## Ta2N (10-10) [P-31m]/TbZn (111) [Pm-3m] junction
ML-r2SCAN+rVV10 results
remark: this method failed a lab check
work per unit area to separate the interface into two free surfaces: 3.57 J/m²

## RuGe (110) [P2_13]/HgI2 (001) [P4_2/nmc] junction
ML-r2SCAN+rVV10 results
remark: this method failed a lab check
work per unit area to separate the interface into two free surfaces: 0.66 J/m²

## AuSn (0001) [P6_3/mmc]/Tm2O2S (0001) [P-3m1] junction
ML-r2SCAN+rVV10 results
remark: this method failed a lab check
work per unit area to separate the interface into two free surfaces: 0.64 J/m²

## Ag (111) [Fm-3m]/SrAl4O7 (100) [C2/c] junction
ML-r2SCAN+rVV10 results
remark: this method failed a lab check
work per unit area to separate the interface into two free surfaces: 0.60 J/m²